Formula  Symmetry  System  Theory  Result
Ba₉VHgSb₆O₆  Pbam, No. 55  -  ML-r2SCAN+rVV10  highest phonon frequency ω_max 558 cm-1
C₅H₄N₄O  Ibam, No. 72  -  ML-r2SCAN+rVV10  hole effective mass along the c axis 4 m0
Rb₂NaMnO₄  P2₁/m, No. 11  at a temperature of 300 K  ML-r2SCAN+U  percent 4-phonon contribution to τ⁻¹ of heat-carrying phonons 32
Ca6Bi3Sb2Se  C2/m  -  ML-r2SCAN+rVV10  estimated fundamental gap including spin–orbit effects 0.0 eV